formula; space group; method; result
CaLa3Te2; No. 71; ML-r²SCAN+rVV10; minimum Drude plasma frequency over polarization directions 2.11 eV
Cr2O13Re2; No. 32; ML-r²SCAN+rVV10 shifted to the HSE06 gap; photovoltaic efficiency limit of a 0.5 μm film from direct optical transitions 1.2 %
CaN4Ta2; No. 166; ML-DFT (r2SCAN); electron Fröhlich coupling constant 1.31
RbInO2; P63/mmc; ML-hybrid DFT (HSE06); estimated band gap with SOC 3.49 eV
cubic BaTe (100) on tetragonal LuVO4 (110); -; ML-r²SCAN+rVV10; smallest cross-interface atomic separation 2.69 angstrom
O8RhSn2V; No. 12; ML-DFT (r2SCAN); density 6.39 g/cm^3
NiTi4Zn; No. 123; ML-DFT (r2SCAN); interband imaginary permittivity ε″ at 2 eV 27.1
CuH4N5O4; No. 92; ML-r²SCAN+rVV10; bulk modulus under hydrostatic loading 20 GPa